## SrNa2SiSe4 (I222)
ML-r²SCAN+rVV10 results
remark: without LO-TO splitting
ω_max(Γ): 410 cm^-1

## Mn2 O12 P3 Sc1 (No. 15)
ML-r²SCAN+U results
remark: without LO-TO splitting
ω_max(Γ): 1210 cm^-1

## C2 Cr1 K1 O6 (No. 148)
ML-r²SCAN+U results
remark: without LO-TO splitting
ω_max(Γ): 1469 cm^-1

## F6 Si1 Sn1 (No. 30)
ML-r²SCAN+rVV10 results
remark: without LO-TO splitting
ω_max(Γ): 795 cm^-1

## Cd1 O3 Sn1 (No. 161)
ML-r²SCAN+U results
remark: without LO-TO splitting
ω_max(Γ): 694 cm^-1

## Ce1 Cu4 Mn1 S6 (No. 74)
ML-DFT (r2SCAN) results
remark: without LO-TO splitting
ω_max(Γ): 359 cm^-1

## Al1 In1 P4 Tl2 (No. 82)
ML-DFT (r2SCAN) results
remark: without LO-TO splitting
ω_max(Γ): 396 cm^-1

## olivine-type LiScSiO4
ML-DFT (r2SCAN) results
remark: without LO-TO splitting
ω_max(Γ): 1029 cm^-1

## NaAlTi2O6 (P21/m)
ML-PBE0 results
remark: without LO-TO splitting
ω_max(Γ): 914 cm^-1

## Ir4 La1 P12 (No. 204)
ML-DFT (r2SCAN) results
remark: without LO-TO splitting
ω_max(Γ): 432 cm^-1

## In4 Pd1 Se8 Zn1 (No. 8)
ML-r²SCAN+rVV10 results
remark: without LO-TO splitting
ω_max(Γ): 240 cm^-1

## Ba8InRh7F40 (P-1)
ML-DFT (r2SCAN) results
remark: without LO-TO splitting
ω_max(Γ): 594 cm^-1

## Li1 Mg1 Mo1 O6 Y1 (No. 4)
ML-DFT (r2SCAN) results
remark: without LO-TO splitting
ω_max(Γ): 824 cm^-1

## O24 Sc11 Y5 (No. 230)
ML-DFT (r2SCAN) results
remark: without LO-TO splitting
ω_max(Γ): 721 cm^-1

## Al7 Ga1 N8 (No. 8)
ML-r²SCANh results
remark: without LO-TO splitting
ω_max(Γ): 780 cm^-1

## Ga1 In1 O3 (No. 160)
ML-DFT (r2SCAN) results
remark: without LO-TO splitting
ω_max(Γ): 659 cm^-1

## Cd1 K1 N3 O6 (No. 146)
ML-DFT (r2SCAN) results
remark: without LO-TO splitting
ω_max(Γ): 1380 cm^-1

## B1 H2 O5 V1 (No. 2)
ML-r²SCAN+U results
remark: without LO-TO splitting
ω_max(Γ): 3775 cm^-1

## K1 Ni1 O4 P1 (No. 148)
ML-r²SCAN+U results
remark: without LO-TO splitting
ω_max(Γ): 1123 cm^-1

## Li4Ti5V3O16 (Cm)
ML-r²SCAN+U results
remark: without LO-TO splitting
ω_max(Γ): 738 cm^-1

## Bi1 O6 Sr2 Ta1 (No. 99)
ML-DFT (r2SCAN) results
remark: without LO-TO splitting
ω_max(Γ): 808 cm^-1

## Al2 Cr3 Cu1 S8 (No. 160)
ML-DFT (r2SCAN) results
remark: without LO-TO splitting
ω_max(Γ): 434 cm^-1

## KSr4(InO3)3 (Ama2)
ML-DFT (r2SCAN) results
remark: without LO-TO splitting
ω_max(Γ): 623 cm^-1

## Co2 Ge1 Ni1 Sc2 (No. 20)
ML-DFT (r2SCAN) results
remark: without LO-TO splitting
ω_max(Γ): 314 cm^-1